A fitted model's guesses for possibly hypothetical materials:

| compound | method | remark | result |
|---|---|---|---|
| monoclinic Ga2O3(100) covered by hexagonal CdS(10-10) | ML-r2SCAN+rVV10 with HSE06 band edges | - | valence band offset E_v(CdS) − E_v(Ga2O3) 1.84 eV |
| hexagonal CdS(10-10) covered by Sr3Sn2O7(100) | ML-r2SCAN+rVV10 with HSE06 band edges | - | valence band offset E_v(Sr3Sn2O7) − E_v(CdS) -0.99 eV |
| Ge3N4(10-10) covered by MgBr2(0001) | ML-r2SCAN+rVV10 with HSE06 band edges | - | valence band offset E_v(MgBr2) − E_v(Ge3N4) -2.15 eV |
| Na2S(110) covered by TmN(100) | ML-r2SCAN+rVV10 with HSE06 band edges | 4f levels left out | valence band offset E_v(TmN) − E_v(Na2S) 1.74 eV |
| Fm-3m LiF(100) on C2/m HgCdO2(100) | ML-r2SCAN+rVV10 with HSE06 band edges | - | valence band offset E_v(LiF) − E_v(HgCdO2) -3.15 eV |
| HfSiO4(100) covered by Cu3NbS4(100) | ML-r2SCAN+rVV10 with HSE06 band edges | - | valence band offset E_v(Cu3NbS4) − E_v(HfSiO4) 3.46 eV |
| MoSe2(0001) covered by Bi2O2S(021), fit 2 | ML-r2SCAN+rVV10 with HSE06 band edges | - | valence band offset E_v(Bi2O2S) − E_v(MoSe2) -0.04 eV |
| Cu2CdSiTe4(001) covered by MoSe2(0001) | ML-r2SCAN+rVV10 with HSE06 band edges | - | valence band offset E_v(MoSe2) − E_v(Cu2CdSiTe4) -0.72 eV |
| HgCdTe2(100) [zincblende (110)] covered by RuAl2(001), fit 3 | ML-r2SCAN+rVV10 with HSE06 band edges | - | valence band offset E_v(RuAl2) − E_v(HgCdTe2) 1.06 eV |
| C2/m Y2Si2O7(110) on R-3m SnSb2Te4(0001) | ML-r2SCAN+rVV10 with HSE06 band edges | - | valence band offset E_v(Y2Si2O7) − E_v(SnSb2Te4) -2.95 eV |
| Fm-3m ScN(100) on I-42d CuInSe2(110) | ML-r2SCAN+rVV10 with HSE06 band edges | - | valence band offset E_v(ScN) − E_v(CuInSe2) -0.06 eV |
| Sb2Te3(0001) covered by ferroelectric orthorhombic ZrO2(110) | ML-r2SCAN+rVV10 with HSE06 band edges | - | valence band offset E_v(ZrO2) − E_v(Sb2Te3) -2.26 eV |
| P43212 SiO2(101) on I4/mmm Sr2TiO4(001) | ML-r2SCAN+rVV10 with HSE06 band edges | - | valence band offset E_v(SiO2) − E_v(Sr2TiO4) -1.89 eV |
| Bi2TeO6(010) covered by Ba3In2O6(001) | ML-r2SCAN+rVV10 with HSE06 band edges | - | valence band offset E_v(Ba3In2O6) − E_v(Bi2TeO6) 0.59 eV |
| I41/amd In2S3(001) on Cmc21 Ca3Ti2O7(110) | ML-r2SCAN+rVV10 with HSE06 band edges | - | valence band offset E_v(In2S3) − E_v(Ca3Ti2O7) 1.23 eV |
| RbSmO2(0001) covered by BeO(0001)A | ML-r2SCAN+rVV10 with HSE06 band edges | 4f levels left out | valence band offset E_v(BeO) − E_v(RbSmO2) -5.79 eV |